{"formula": "monoclinic Ti3Se2SO12", "sg": "P21", "xc": "ML-r2SCAN", "isochoric specific heat capacity (298 K) [J g⁻¹ K⁻¹]": 0.61}
{"formula": "cubic AlBe3", "sg": "Fm-3m", "xc": "ML-r2SCAN", "isochoric specific heat capacity (298 K) [J g⁻¹ K⁻¹]": 1.3}
{"formula": "rhombohedral NaUO11N3", "sg": "R-3c", "xc": "ML-r2SCAN", "isochoric specific heat capacity (298 K) [J g⁻¹ K⁻¹]": 0.54}
{"formula": "rhombohedral HfMgN2", "sg": "R-3m", "xc": "ML-r2SCAN", "isochoric specific heat capacity (298 K) [J g⁻¹ K⁻¹]": 0.32}
{"formula": "tetragonal SrBiO4", "sg": "I41/a", "xc": "ML-r2SCAN", "isochoric specific heat capacity (298 K) [J g⁻¹ K⁻¹]": 0.34}
{"formula": "monoclinic BeSb2O6", "sg": "C2/m", "xc": "ML-r2SCAN", "isochoric specific heat capacity (298 K) [J g⁻¹ K⁻¹]": 0.43}
{"formula": "rhombohedral LaInBi2O6", "sg": "R-3", "xc": "ML-r2SCAN", "isochoric specific heat capacity (298 K) [J g⁻¹ K⁻¹]": 0.28}
{"formula": "monoclinic Ta3Y3SiO14", "sg": "P21", "xc": "ML-r2SCAN", "isochoric specific heat capacity (298 K) [J g⁻¹ K⁻¹]": 0.37}
{"formula": "Ba2GaNO6", "sg": "Fm-3m", "xc": "ML-r2SCAN", "isochoric specific heat capacity (298 K) [J g⁻¹ K⁻¹]": 0.42}
{"formula": "PbV4Te8", "sg": "R3m", "xc": "ML-r2SCAN", "isochoric specific heat capacity (298 K) [J g⁻¹ K⁻¹]": 0.22}
{"formula": "monoclinic Zn2MgCs2Se4", "sg": "C2/m", "xc": "ML-r2SCAN+rVV10", "isochoric specific heat capacity (298 K) [J g⁻¹ K⁻¹]": 0.29}
{"formula": "monoclinic SrSO3", "sg": "P21/m", "xc": "ML-r2SCAN", "isochoric specific heat capacity (298 K) [J g⁻¹ K⁻¹]": 0.54}
{"formula": "SrRuPtO6", "sg": "P312", "xc": "ML-r2SCAN", "isochoric specific heat capacity (298 K) [J g⁻¹ K⁻¹]": 0.36}
{"formula": "CsK3Sn4P4", "sg": "Cm", "xc": "ML-r2SCAN+rVV10", "isochoric specific heat capacity (298 K) [J g⁻¹ K⁻¹]": 0.34}
{"formula": "triclinic V2Yb3AsO12", "sg": "P-1", "xc": "ML-r2SCAN", "isochoric specific heat capacity (298 K) [J g⁻¹ K⁻¹]": 0.38}
{"formula": "trigonal Sn2Cs2BAs3", "sg": "P3", "xc": "ML-r2SCAN+rVV10", "isochoric specific heat capacity (298 K) [J g⁻¹ K⁻¹]": 0.25}
{"formula": "orthorhombic ordered Mg0.5Hg0.5S", "sg": "Pmc21", "xc": "ML-r2SCAN+rVV10", "isochoric specific heat capacity (298 K) [J g⁻¹ K⁻¹]": 0.31}
{"formula": "Na4Sc3AlCd5Se4S9", "sg": "I4/mmm", "xc": "ML-r2SCAN+rVV10", "isochoric specific heat capacity (298 K) [J g⁻¹ K⁻¹]": 0.42}
{"formula": "BiMoO4F", "sg": "P21/c", "xc": "ML-r2SCAN", "isochoric specific heat capacity (298 K) [J g⁻¹ K⁻¹]": 0.35}
{"formula": "triclinic Na4Rb3KFr4Sb4", "sg": "P1", "xc": "ML-r2SCAN+rVV10", "isochoric specific heat capacity (298 K) [J g⁻¹ K⁻¹]": 0.23}
{"formula": "La3Ac", "sg": "I4/mmm", "xc": "ML-r2SCAN", "isochoric specific heat capacity (298 K) [J g⁻¹ K⁻¹]": 0.16}
{"formula": "trigonal In3Rh2", "sg": "P-3m1", "xc": "ML-r2SCAN", "isochoric specific heat capacity (298 K) [J g⁻¹ K⁻¹]": 0.22}
{"formula": "KNiIrCl6", "sg": "P312", "xc": "ML-r2SCAN+U+rVV10", "isochoric specific heat capacity (298 K) [J g⁻¹ K⁻¹]": 0.42}
{"formula": "Hf6Pd7Al16", "sg": "Fm-3m", "xc": "ML-r2SCAN", "isochoric specific heat capacity (298 K) [J g⁻¹ K⁻¹]": 0.29}